Estimates for ideal, clean interfaces

At the ML-predicted r2SCAN+rVV10 level, W(110) on TiSi2(010) (C54 structure) (remark: this method has passed no lab check, and failed one on pairs that react) shows an ideal work of separation of 4.41 J m⁻². At the ML-predicted r2SCAN+rVV10 level, the YGe(010) (Cmcm)/Ta₂B(001) (I4/mcm) interface shows an ideal work of separation of 4.01 J m⁻². At the ML-predicted r2SCAN+rVV10 level, the Ni₂In₃(101̄0) (P3̄m1)/Ho(101̄0) (P6₃/mmc) interface shows an ideal work of separation of 3.07 J m⁻². At the ML-predicted r2SCAN+rVV10 level, Pm-3m NbRh3(100) on Pnnm CrB4(100) shows an ideal work of separation of 6 J m⁻². According to ML-predicted r2SCAN+rVV10, Pm-3n Mo3Si(100) on Fm-3m LaN(100) (remark: this method failed a lab check: work of separation) has an ideal work of separation of 2.15 J m⁻². At the ML-predicted r2SCAN+rVV10 level, the CaCN₂(011̄2) (R3̄m)/BeSe(110) (F4̄3m) interface shows an ideal work of separation of 1.39 J m⁻². At the ML-predicted r2SCAN+rVV10 level, Pb(111) on In2O3(01−12) (corundum structure) (remark: this method failed a lab check: a work of adhesion's change between two substrates) shows an ideal work of separation of 0.93 J m⁻². According to ML-predicted r2SCAN+rVV10, the Nb(110) (Im3̄m)/Ho₂O₂Se(011̄1) (P3̄m1) interface (remark: this method failed a lab check: work of separation) has an ideal work of separation of 2.08 J m⁻². According to ML-predicted r2SCAN+rVV10, the NiGe(001) (Pnma)/LuPd(110) (Pm3̄m) interface has an ideal work of separation of 2.56 J m⁻². According to ML-predicted r2SCAN+rVV10, Ca(111) deposited on W-terminated WC(0001) (remark: this method has passed no lab check, and failed one on pairs that react) has an ideal work of separation of 2.27 J m⁻². According to ML-predicted r2SCAN+rVV10, P-3m1 Sb2Te(0001) on P6/mmm NbAu2(10-10) has an ideal work of separation of 2.14 J m⁻². At the ML-predicted r2SCAN+rVV10 level, the SrMg₂Sb₂(0001) (P3̄m1)/SnF₄(001) (I4/mmm) interface shows an ideal work of separation of 0.77 J m⁻². At the ML-predicted r2SCAN+rVV10 level, the Cu(111) (Fm3̄m)/TiC(100) (Fm3̄m) interface shows an ideal work of separation of 2.51 J m⁻². At the ML-predicted r2SCAN+rVV10 level, Pb(001) deposited on N-terminated ε-TaN-type TaN(112̄1) (remark: this method has passed no lab check, and failed one on pairs that react) shows an ideal work of separation of 1.12 J m⁻². According to ML-predicted r2SCAN+rVV10, the BaSnO₃(100) (Pm3̄m)/LiCl(100) (Fm3̄m) interface has an ideal work of separation of 0.71 J m⁻². According to ML-predicted r2SCAN+rVV10, the TiAl₃(112) (I4/mmm)/Fe(110) (Im3̄m) interface has an ideal work of separation of 4.11 J m⁻². At the ML-predicted r2SCAN+rVV10 level, the MnTiO₃(011̄2) (R3̄)/Cu₃NbS₄(110) (P4̄3m) interface shows an ideal work of separation of 0.74 J m⁻². According to ML-predicted r2SCAN+rVV10, the YbIn(111) (Pm3̄m)/La(100) (Fm3̄m) interface has an ideal work of separation of 1.99 J m⁻². According to ML-predicted r2SCAN+rVV10, the NbSe₂(0001) (P6₃/mmc)/CaH₂(001) (Pnma) interface (remark: this method failed a lab check: work of separation) has an ideal work of separation of 0.79 J m⁻². According to ML-predicted r2SCAN+rVV10, Pnnm FeSe2(001) on P42/nmc ZrO2(001) has an ideal work of separation of 0.94 J m⁻². According to ML-predicted r2SCAN+rVV10, the LaTaO₄(100) (P2₁/c)/LaRhO₃(100) (Pnma) interface has an ideal work of separation of 1.44 J m⁻². According to ML-predicted r2SCAN+rVV10, the PdS(101) (P4₂/m)/GaSe(0001) (P6₃/mmc) interface has an ideal work of separation of 0.32 J m⁻². According to ML-predicted r2SCAN+rVV10, the TiS₃(001) (P2₁/m)/Bi₂O₂Se(103) (I4/mmm) interface has an ideal work of separation of 0.35 J m⁻². At the ML-predicted r2SCAN+rVV10 level, the MoO₂(101) (P4₂/mnm)/Os(0001) (P6₃/mmc) interface shows an ideal work of separation of 3.3 J m⁻².